Estimated by a model fitted to DFT

YZn(100) [Pm-3m] with a NbB(111) [Cmcm] overlayer
functional: ML-estimated r2SCAN+rVV10
work of separation: 3.32 J/m²

P63/mmc Nb4AlC3(0001) on P63/mmc Mg(10-10)
functional: ML-estimated r2SCAN+rVV10
work of separation: 3.03 J/m²

KZnF3(100) [Pm-3m] with a PtSb(10-10) [P63/mmc] overlayer
functional: ML-estimated r2SCAN+rVV10
remark: this method failed a lab check: work of separation
work of separation: 0.37 J/m²

Ta(110)/LiF(001) interface
functional: ML-estimated r2SCAN+rVV10
remark: this method failed a lab check: a work of adhesion's change between two substrates
work of separation: 0.38 J/m²

PtIn2(111) [Fm-3m] with a PdGa(111) [P213] overlayer
functional: ML-estimated r2SCAN+rVV10
work of separation: 2.29 J/m²

Mn2Au(110) [I4/mmm] with a TiC(100) [Fm-3m] overlayer
functional: ML-estimated r2SCAN+rVV10
work of separation: 2.31 J/m²

PbSe(110) [Fm-3m] with a MoSe2(0001) [P63/mmc] overlayer
functional: ML-estimated r2SCAN+rVV10
work of separation: 0.37 J/m²

Re(0001)/ZnTiO3(0001) interface
functional: ML-estimated r2SCAN+rVV10
remark: this method failed a lab check: a work of adhesion's change between two substrates
work of separation: 1.34 J/m²

Gd2BiO2(001) [I4/mmm] with a Co2Al9(001) [P21/c] overlayer
functional: ML-estimated r2SCAN+rVV10
work of separation: 2.11 J/m²

BaBr2(100) [Pnma] with a Ca2SiO4(100) [Pnma] overlayer
functional: ML-estimated r2SCAN+rVV10
work of separation: 0.63 J/m²

TaGe2(10-10) [P6222] with a WC(11-20) [P-6m2] overlayer
functional: ML-estimated r2SCAN+rVV10
work of separation: 4.27 J/m²

XeF3(11-1) [P21/c] with a TbTe(100) [Fm-3m] overlayer
functional: ML-estimated r2SCAN+rVV10
remark: this method failed a lab check: work of separation
work of separation: 4.99 J/m²

Ni2Si(101) [Pnma] with a V6Si5(011) [Ibam] overlayer
functional: ML-estimated r2SCAN+rVV10
work of separation: 3.9 J/m²

I41/amd YVO4(110) on P42/mmc PtS(110)
functional: ML-estimated r2SCAN+rVV10
work of separation: 0.67 J/m²

P4132 Mo3Al2C(110) on Fd-3m Lu2Ti2O7(110)
functional: ML-estimated r2SCAN+rVV10
remark: this method failed a lab check: work of separation
work of separation: 1.58 J/m²

Bi2O2Te(103) [I4/mmm] with a CsPbBr3(010) [Pnma] overlayer
functional: ML-estimated r2SCAN+rVV10
work of separation: 0.49 J/m²

Pm-3m ThRh3(111) on Pnnm FeAs2(001)
functional: ML-estimated r2SCAN+rVV10
remark: this method failed a lab check: work of separation
work of separation: 3.57 J/m²

TiAl(101)/B-terminated MgB2(10−14) interface
functional: ML-estimated r2SCAN+rVV10
remark: this method has passed no lab check, and failed one on pairs that react
work of separation: 2.64 J/m²

Ag(110) [Fm-3m] with a Pd3Sn(111) [Pm-3m] overlayer
functional: ML-estimated r2SCAN+rVV10
work of separation: 2.19 J/m²

TiAl(110) [P4/mmm] with a LaH2(110) [Fm-3m] overlayer
functional: ML-estimated r2SCAN+rVV10
work of separation: 1.56 J/m²

ScAl3(110) [Pm-3m] with a BaNbO3(110) [Pm-3m] overlayer
functional: ML-estimated r2SCAN+rVV10
work of separation: 2.18 J/m²

TaSb2(20-1) [C2/m] with a Ni3P(110) [I-4] overlayer
functional: ML-estimated r2SCAN+rVV10
work of separation: 1.78 J/m²

R-3m PdCoO2(0001) on Pca21 HfO2(100)
functional: ML-estimated r2SCAN+rVV10
remark: this method failed a lab check: work of separation
work of separation: 2.24 J/m²

Fm-3m NbN(100) on I4/mmm Mn2Au(103)
functional: ML-estimated r2SCAN+rVV10
work of separation: 2.06 J/m²

CuPd(110)/Mo-terminated Mo2B(001) interface
functional: ML-estimated r2SCAN+rVV10
remark: this method has passed no lab check, and failed one on pairs that react
work of separation: 4.42 J/m²

Pm-3m ZrIr3(100) on I41/a HfGeO4(001)
functional: ML-estimated r2SCAN+rVV10
remark: this method failed a lab check: work of separation
work of separation: 2.04 J/m²

Ga2O3(01-12) [R-3c] with a PrN(100) [Fm-3m] overlayer
functional: ML-estimated r2SCAN+rVV10
work of separation: 2.39 J/m²

SrP(10-10) [P-62m] with a BaNb4O6(100) [P4/mmm] overlayer
functional: ML-estimated r2SCAN+rVV10
remark: this method failed a lab check: work of separation
work of separation: 2.3 J/m²

Pt3Si(110) [C2/m] with a Ni3N(10-11) [P6322] overlayer
functional: ML-estimated r2SCAN+rVV10
work of separation: 4 J/m²

InBi(001) [P4/nmm] with a NbAs(103) [I41md] overlayer
functional: ML-estimated r2SCAN+rVV10
work of separation: 0.71 J/m²

TaC(100) [Fm-3m] with a Fe(110) [Im-3m] overlayer
functional: ML-estimated r2SCAN+rVV10
work of separation: 3.11 J/m²

ZrTe(10-10) [P-6m2] with an Ag3Sn(001) [Pmmn] overlayer
functional: ML-estimated r2SCAN+rVV10
work of separation: 0.66 J/m²